# A fitted model's guesses for known or invented materials (not simulated directly)

[ML-r²SCAN+rVV10 and r²SCAN] tetragonal AlGaCaTe₄ [P4/nbm, no. 125]: polaron binding energy for electrons = 13 meV
[ML-DFT-r2SCAN] rhombohedral Mg₃SeO₆ [R3, no. 146]: polaron binding energy for electrons = 165 meV
[ML-r²SCAN+rVV10 and r²SCAN] orthorhombic Zn₅Mg₆Te₅Se₆ [Cmc2₁, no. 36]: polaron binding energy for electrons = 17 meV
[ML-DFT-r2SCAN] rhombohedral Lu(HCO₂)₃ [R3m, no. 160]: polaron binding energy for electrons = 212 meV